crystal; space group; method; remark; result
K2LiPrF6; Fm-3m, cubic; ML-DFT-r2SCAN; 4f levels left out; predicted electronic band gap 7.7 eV
RaYAlO4; I4mm, tetragonal; ML-DFT-r2SCAN; -; predicted electronic band gap 3.7 eV
Sc4AsN2Se2; P-1, triclinic; ML-r²SCAN+rVV10; -; predicted electronic band gap 0.0 eV
F-43m CdS(110) on P4mm CaTiO3(100); -; ML-r²SCAN+rVV10 with HSE06 band edges; -; valence band offset of the film with respect to the substrate 1.3 eV